Crystal & Theory & Remark & Work of separation [J m⁻²] \\
\hline
TiN(001) on PtSi(011) (MnP structure) & ML-r2SCAN+rVV10 & this method failed a lab check & 1.62 \\
Al(111)/Na₂O(110) & ML-r2SCAN+rVV10 & this method failed a lab check & 1.30 \\
NiAl(110)/Nb-terminated NbB₂(0001) & ML-r2SCAN+rVV10 & this method failed a lab check & 4.38 \\
Na(110)/Y₂Si₂O₇(111) & ML-r2SCAN+rVV10 & this method failed a lab check & 0.53 \\
Ga(010)/AlF₃(112̄0) & ML-r2SCAN+rVV10 & this method failed a lab check & 0.25 \\
Ta(110)/LaPO₄(001) & ML-r2SCAN+rVV10 & this method failed a lab check & 1.27 \\
Zn(0001) on MgF2(101) (rutile structure) & ML-r2SCAN+rVV10 & this method failed a lab check & 0.34 \\
Ni(001) on Ti-ended CaTiO3(010) (orthorhombic perovskite structure) & ML-r2SCAN+rVV10 & this method failed a lab check & 1.90 \\